tetragonal Cu4O3(O2) in I4/m by ML-r²SCAN (remark: without LO-TO splitting) -> maximum zone-center phonon frequency (no LO-TO splitting) 609 cm-1
rhombohedral NbAl3Ga3(0001) surface in R-3m by ML-r²SCAN -> surface energy γ 1.0 J/m²
hexagonal NdFBr2(0001) surface in P63/mmc by ML-r2SCAN+rVV10 -> surface energy γ 0.1 J/m²
amorphous Sr43Hf32Ta25 oxide by ML-r2SCAN+rVV10 (remark: a learned potential made the glass) -> modulus of elasticity 82 GPa
tetragonal Sc4In2O9 in I4/mmm by ML-r²SCAN (remark: without LO-TO splitting) -> maximum zone-center phonon frequency (no LO-TO splitting) 710 cm-1
β-Al1.25In0.5Ga0.25O3/β-Al0.5In0.5GaO3 heterostructure, coherently strained to (001)-oriented β-Al0.75In0.25GaO3 by an ML model of a dielectric-dependent hybrid with spin–orbit coupling (remark: this method failed a lab check) -> conduction band discontinuity ΔEc (positive if higher in β-Al0.5In0.5GaO3) -0.5 eV
BaTi2O5(10-1)/AlInAs2(112) [zincblende (110)] heterojunction by ML-r2SCAN+rVV10 with HSE06 band edges -> valence band discontinuity ΔEv (positive if higher in BaTi2O5) -2.9 eV
tetragonal SrPd2GaAs in P4/nmm by ML-r²SCAN -> incompressibility 93 GPa
BiOCl(001)/BaSnO3(100) heterojunction by ML-r2SCAN+rVV10 with HSE06 band edges -> valence band discontinuity ΔEv (positive if higher in BiOCl) -2.1 eV
amorphous Co-B-Nb-Fe (14 at.% B, 13 at.% Nb and 10 at.% Fe, balance Co) by ML-r²SCAN (remark: a learned potential made the glass; the modulus is about 15% above a fully relaxed glass's) -> modulus of elasticity 171 GPa
tetragonal AgCu2NbTe4(001) surface in P-42m, from the bulk band edges by ML-r²SCAN -> VBM depth below vacuum 4.3 eV
Tl3BeCl5 in I4/mcm, (111) surface by ML-r²SCAN -> VBM depth below vacuum 6.5 eV
Pnma GeS(001) on I-42d AgGaSe2(101) by ML-r2SCAN+rVV10 (remark: this method failed a lab check) -> work of interfacial separation 0.4 J/m²
hexagonal La7As6Pd3Au5 in P6/mmm by ML-r2SCAN+rVV10 -> shear elastic modulus 40 GPa
orthorhombic Sr2As2O7 in Imma by ML-r2SCAN, without spin-orbit coupling, over all directions -> electron effective mass 0.3 m₀
monoclinic Sr8Zn2InPd4 in C2/c by ML-r²SCAN -> incompressibility 30 GPa
In5Tl3 in Pmma by ML-revTPSS -> heat of formation 0.0 eV atom⁻¹
amorphous Co-B-Ta-Cr (16 at.% B, 11 at.% Ta and 4 at.% Cr, balance Co) by ML-r²SCAN (remark: a learned potential made the glass; the modulus is about 15% above a fully relaxed glass's) -> modulus of elasticity 180 GPa
ZnS0.0625Se0.9375/Hg0.0625Zn0.125Cd0.8125Se heterostructure, coherently strained to (001)-oriented InP by ML-HSE06 with spin–orbit coupling (remark: this method failed a lab check) -> valence band discontinuity ΔEv (positive if higher in ZnS0.0625Se0.9375) 0.0 eV
tetragonal Ga2SbSe4 in P4/nnc by ML-r²SCAN -> predicted bandgap 2.2 eV
monoclinic Mg2YAgS4 in P2/m by ML-r²SCAN (remark: without LO-TO splitting) -> maximum zone-center phonon frequency (no LO-TO splitting) 336 cm-1
NiAl(110) coating on Sr-terminated SrMoO3(001) by ML-r2SCAN+rVV10 (remark: this method failed a lab check) -> work of separation (WoS) 1.3 J/m²
HgPu(NO4)2 in C2/m by ML-r²SCAN -> heat of formation -1.2 eV atom⁻¹
monolayer PbI2 on Re(0001) by ML-r2SCAN+rVV10 with HSE06 band edges (remark: this method failed a lab check) -> Ec − EF at the interface -0.1 eV
hexagonal Al7In4Ni12Pt in P63/mmc by ML-r²SCAN -> plasma frequency ωp 3.8 eV
Pb(111) coating on VC(110) by ML-r2SCAN+rVV10 (remark: this method failed a lab check) -> work of separation (WoS) 2.0 J/m²
tetragonal MgZr2Zn(103) surface in P4mm by ML-r²SCAN -> work function 3.9 eV
Si(110) with a Ta2Co overlayer by ML-r²SCAN -> interface energy E_int 0.3 J/m²
amorphous Te-Se-In (30 at.% Se and 13 at.% In, balance Te) by ML-r2SCAN with HSE06's shift (remark: a learned potential made the glass; this method failed a lab check) -> predicted Tauc gap 0.7 eV
orthorhombic Ca2Mg3Nb2Ir4Ru2Pt2 in Pmmm by ML-GGA-PBEsol -> incompressibility 160 GPa
tetragonal BaTe3 in P-421m, Cl-on-Te substitution (ClTe), under the most favorable growth conditions for the defect by ML-r2SCAN+rVV10 with HSE06 band edges (remark: further charges may be stable) -> defect formation enthalpy with the Fermi energy at midgap 1.0 eV
amorphous Si67Y22Al11 oxide by ML-HSE (remark: a learned potential made the glass) -> predicted E_gap (incl. tail states) 5.9 eV